Surrogate-model predictions

estimated r²SCAN+rVV10 gives a film of hexagonal NbB2(0001) on TiSi2(010) [Fddd] a work of separation of 4.25 J/m². estimated r²SCAN+rVV10 gives a film of orthorhombic Bi2TeO6(010) on stannite Ag2ZnSnS4(001) a work of separation of 0.64 J/m².